ML estimates for materials that may not exist.

With ML-DFT (r2SCAN), we obtain for CsLuZn7Hg2S11 (space group P212121) (at 300 K) a lattice thermal conductivity κ$_l$ in the absence of isotopic disorder of 1.09 W/m-K.

With ML-DFT (r2SCAN), we obtain for K$_2$SnGe (space group P$\bar{4}$2c, tetragonal) (temperature: 300) a directionally averaged lattice thermal conductivity κ$_l$ at 300 K for a monoisotopic composition (Peierls–Boltzmann equation, r2SCAN) of 0.37 W/m-K.

Calculations on Sc$_{12}$Mn$_{12}$Ga$_2$Ir$_{15}$Pd$_{24}$Pt$_9$ (space group Amm2, orthorhombic) with ML-DFT (r2SCAN) yield a formation energy of -0.69 eV atom⁻¹.

Calculations on the point defect P$_{\mathrm{i}}$ in SrCd$_2$P$_2$ (space group P$\bar{3}$m1, trigonal) with ML-hybrid DFT (HSE06) (remark: further charges may be stable) yield a (+1/0) defect level above the top of the valence band of 0.68 eV.

With ML-DFT (r2SCAN), we obtain for disodium hexafluorotitanate (space group P321, trigonal) an ε$_∞$ (r2SCAN) of 2.06.

Calculations on I-42d CaGeN2(110) on I-42d CuGaS2(101) with ML-r2SCAN+rVV10 with HSE06 band edges yield a VBO (CaGeN$_2$ relative to CuGaS$_2$) of -0.75 eV.

Calculations on La3CrAl3Si2 (space group P-62m) with ML-DFT (r2SCAN) yield a modulus of rigidity (G) of 47.9 GPa.

With ML-DFT (r2SCAN), we obtain for amorphous Ta47Si40Al13 oxide (remark: a learned potential made the glass) a per-atom formation energy of -2.95 eV atom⁻¹.

With ML-r2SCAN+rVV10 with HSE06 band edges, we obtain for SrO$_2$(001) [I4/mmm]/CuInSe$_2$(110) [I$\bar{4}$2d], fit 2 a VBO (SrO$_2$ relative to CuInSe$_2$) of -1.38 eV.

Calculations on Sn$_4$SeTe$_3$ (space group Pm$\bar{3}$m, cubic) with ML-r2SCAN+rVV10 (remark: without LO-TO splitting) yield a top zone-centre optical mode of 121 cm^-1.

With ML-DFT (r2SCAN), we obtain for Zr$_3$TaInCu$_5$Pt$_6$ (space group P4/mmm, tetragonal) a plasma energy ħω_p of 3.57 eV.

With ML-r2SCAN+U and HSE06, we obtain for Y$_5$Ni$_2$O$_{12}$ (space group P1, triclinic) a static dielectric constant κ of 14.7.

Calculations on I$_3$(AsSe$_4$)$_2$ (space group P$\bar{1}$, triclinic) with ML-hybrid DFT (HSE06) yield an estimated band gap of 0.98 eV.

Calculations on BaF$_2$(110) [Fm$\bar{3}$m]/K$_2$S(111) [Fm$\bar{3}$m] with ML-r2SCAN+rVV10 with HSE06 band edges yield a VBO (BaF$_2$ relative to K$_2$S) of -4.34 eV.

With an ML model of a dielectric-dependent hybrid+SOC, we obtain for β-Al0.5In0.25Ga1.25O3/β-Al1.25In0.5Ga0.25O3 on β-Al0.25Ga1.75O3(−201) (remark: this method failed a lab check) a CBO (β-Al$_{1.25}$In$_{0.5}$Ga$_{0.25}$O$_3$ relative to β-Al$_{0.5}$In$_{0.25}$Ga$_{1.25}$O$_3$) of 0.34 eV.

Calculations on an Ir$_2$P(110) [Fm$\bar{3}$m]/LaCuOSe(100) [P4/nmm] stack with ML-r2SCAN+rVV10 (remark: this method failed a lab check) yield a work of separation W$_{sep}$ of 1.51 J m-2.

Calculations on Rh vacancy (V$_{\mathrm{Rh}}$) diffusion in AuRhS$_2$ (space group R$\bar{3}$m, rhombohedral) (ion charge: 3, path: the easiest) with ML-HSE06 on a learned potential's paths yield a diffusion energy barrier of 2.21 eV.

Calculations on Si–As–S glass (20 at.% Si, 22 at.% As and 58 at.% S) with ML-r2SCAN+D3 (remark: a learned potential made the glass) yield an estimated E$_g$ (without band tails) of 2.48 eV.

With ML-r2SCAN+rVV10, we obtain for a TiSi(001) [Pnma]/Ba$_5$Sb$_4$(100) [Cmce] stack (remark: this method failed a lab check) a work of separation W$_{sep}$ of 1.35 J m-2.

Calculations on AlSn2Zn (space group P-1) with ML-r2SCAN+rVV10 yield a formation energy of 0.10 eV atom⁻¹.

Calculations on the Co/Si(001) contact, with As segregated at the interface with ML-DFT (r2SCAN) yield an areal energy density of the interface of 0.82 J m-2.

With ML-r2SCAN+rVV10, we obtain for the Ir–Sc exchange defect in ScIrS$_3$ (space group Pnma, orthorhombic) (charge: 0) an antisite pair formation energy (nearby sites) of 2.02 eV.

With ML-DFT (r2SCAN), we obtain for Ba$_2$ZnSb$_2$ (space group I4/mmm, tetragonal) a static dielectric constant κ of 21.4.

With ML-DFT (r2SCAN), we obtain for Ba9Sr2Ca (space group P4/mmm) an estimated band gap of 0.00 eV.

Calculations on amorphous La0.9Ta0.1O1.6 on 4H-SiC with ML-r2SCAN with hybrid band edges (remark: a learned potential made the glass; this method failed a lab check) yield a conduction-edge offset (barrier for electrons) of 0.24 eV.

Calculations on CoAl(110) on CaO(001) (rock salt structure) with ML-r2SCAN+rVV10 (remark: this method failed a lab check) yield a work of separation W$_{sep}$ of 0.88 J m-2.

Calculations on a neutral O vacancy in Zr3TiGe4O12 (space group Pm) (O-rich) with ML-DFT (r2SCAN) yield a ΔE$_f$ of 4.94 eV.

With ML-r2SCAN+rVV10, we obtain for amorphous Si87Sr13 oxynitride with 57% N (remark: a learned potential made the glass) a material density of 3.05 g/cm³.

Calculations on the (001) face of Tm$_2$GeTe$_4$ (space group P4$_1$22, tetragonal) (from the bulk band edges) with ML-r2SCAN+rVV10 (remark: 4f levels left out) yield a valence band maximum below the vacuum level of 5.05 eV.

With ML-r2SCAN+rVV10, we obtain for Cd2Al2S5 (space group R3m) an effective mass of electrons of 0.260 m_e.

With ML-DFT (r2SCAN), we obtain for the a-SiO$_2$–Re$_3$Cd interface (remark: a learned potential made the glass) an unrelaxed work of separation of 0.47 J m-2.

With ML-r2SCAN+rVV10, we obtain for Pm-3m ScRh3(100) on Pnma Co2Si(001) (remark: this method failed a lab check) a work of separation W$_{sep}$ of 4.70 J m-2.